However they are worded, all statements below give machine-learned estimates of the named method's results, not calculations or measurements. Some random noise has been added.

With surrogate HSE06, the binding energy (positive if they attract) (between neutral defects) for the As-Bi pair (AsO–BiO) in HfO4Si (I41/amd) is 1.53 eV.
In the surrogate HSE06 description of a vacancy of W next to Sb on Se's site in 2H-WSe2 (P63/mmc), the pairing energy (neutral pair from neutral constituents, isolated defects minus complex) is about 0.93 eV.
According to surrogate HSE06, the binding energy (neutral pair from neutral constituents, positive means attraction) for a vacancy–Ba defect pair (VF–BaCa) in fluorite CaF2 equals about 0.0 eV.
Our surrogate HSE06 estimate of the binding energy (positive if they attract) (between neutral defects) for the C–Fe complex (C_Sr–Fe_Ti) in antiferrodistortive TiSrO₃ is about 2.2 eV.
Going by surrogate HSE06, the binding energy (positive if they attract) (between neutral defects) for Sc_i-S_C in 3C-silicon carbide (No. 216) should be -0.15 eV.
The binding energy of the complex for neutral defects (positive if bound) for a complex of tellurium-site fluorine and zinc-site magnesium in zinc-blende ZnTe, according to surrogate HSE06, is 1.56 eV.
Q: What is the surrogate HSE06 pair binding energy (neutral defects, energy released on pairing) for a defect pair of O-site Si and Ti-site vanadium in tetragonal O3SrTi (I4/mcm, tetragonal)? A: 2.7 eV.
For a system consisting of the Wᵢ-V_{O} complex in hexagonal lanthanum oxide (P3̄m1, no. 164), the surrogate HSE06 complex binding energy (neutral pair from neutral constituents, isolated defects minus complex) is about 1.3 eV.
For reference, the surrogate HSE06 association energy (neutral defects, positive = bound) for N on O's site next to interstitial Ni in cubic Y2O3 (Ia-3) is 4.0 eV.
Turning to Sb on N's site next to interstitial Zn in wurtzite GaN (P63mc), the surrogate HSE06 pair binding energy (positive if bound) for neutral defects amounts to 0.8 eV.
